Machine-learning estimates, not calculations

1. L12 VRh3(110)/cubic YPt3(100) junction: ML-r2SCAN+rVV10 work of separation W_sep 4.99 J/m^2
2. Fd-3m ZnAl2S4(111) on Pnma CaH2(001): ML-r2SCAN+rVV10 work of separation W_sep 1.42 J/m^2
3. cubic Ca(100)/cubic ThN(100) junction: ML-r2SCAN+rVV10 work of separation W_sep 1.08 J/m^2
4. I4/mmm TiAl3(001) on Fm-3m Yb(100): ML-r2SCAN+rVV10 work of separation W_sep 2.25 J/m^2
5. I-43d Cu15Si4(100) on Ia-3 AgSbF6(100): ML-r2SCAN+rVV10 (remark: this method failed a lab check: work of separation) work of separation W_sep 1.54 J/m^2
6. cubic LaSe(100)/tetragonal Hf2Si(001) junction: ML-r2SCAN+rVV10 work of separation W_sep 1.78 J/m^2
7. cubic AlP(110)/monoclinic VS4(11-1) junction: ML-r2SCAN+rVV10 work of separation W_sep 0.26 J/m^2
8. rutile RuO2(100)/orthorhombic NiSi(001) junction: ML-r2SCAN+rVV10 work of separation W_sep 2.58 J/m^2
9. fcc Rh(110)/β′-TaRu(110) junction: ML-r2SCAN+rVV10 work of separation W_sep 5.57 J/m^2
10. α-MoB(001)/hexagonal Ho(0001) junction: ML-r2SCAN+rVV10 work of separation W_sep 3.7 J/m^2
11. hexagonal V2AlC(0001)/rhombohedral NaTmS2(0001) junction: ML-r2SCAN+rVV10 (remark: this method failed a lab check: work of separation) work of separation W_sep 1.36 J/m^2
12. Pm-3n V3Ge(100) on R-3c ZnCO3(10-14): ML-r2SCAN+rVV10 (remark: this method failed a lab check: work of separation) work of separation W_sep 1.2 J/m^2
13. hexagonal Be(0001)/monoclinic Al2O3(100) junction: ML-r2SCAN+rVV10 (remark: this method failed a lab check: work of separation) work of separation W_sep 0.38 J/m^2
14. cubic TaC(100)/cubic KCl(110) junction: ML-r2SCAN+rVV10 (remark: this method failed a lab check: work of separation) work of separation W_sep 0.45 J/m^2
15. P4/mmm PdHg(101) on P4/nmm CuMnAs(001): ML-r2SCAN+rVV10 work of separation W_sep 2.63 J/m^2
16. P42/mnm IrO2(110) on Pm-3m TiIr3(100): ML-r2SCAN+rVV10 work of separation W_sep 4.1 J/m^2
17. perovskite Ti3AlC(100)/monoclinic As2Se3(010) junction: ML-r2SCAN+rVV10 (remark: this method failed a lab check: work of separation) work of separation W_sep 2.46 J/m^2
18. hexagonal Co(0001)/hexagonal Ru(10-11) junction: ML-r2SCAN+rVV10 work of separation W_sep 5.04 J/m^2
19. orthorhombic NbB(010)/trigonal CaZn2As2(10-11) junction: ML-r2SCAN+rVV10 (remark: this method failed a lab check: work of separation) work of separation W_sep 2.07 J/m^2
20. tetragonal MoSi2(101)/triclinic HfZrO4(001) [baddeleyite (001)] junction: ML-r2SCAN+rVV10 (remark: this method failed a lab check: work of separation) work of separation W_sep 1.4 J/m^2
21. tetragonal MnIr(110)/rhombohedral CdCN2(01-12) junction: ML-r2SCAN+rVV10 (remark: this method failed a lab check: work of separation) work of separation W_sep 1.51 J/m^2
22. hexagonal V2AlC(0001)/monoclinic BiSe2(100) junction: ML-r2SCAN+rVV10 (remark: this method failed a lab check: work of separation) work of separation W_sep 3.45 J/m^2
23. hexagonal NbN(10-10)/rock-salt ThP(100) junction: ML-r2SCAN+rVV10 work of separation W_sep 1.86 J/m^2
24. cubic ScAl3(110)/tetragonal LaCuOSe(100) junction: ML-r2SCAN+rVV10 (remark: this method failed a lab check: work of separation) work of separation W_sep 1.65 J/m^2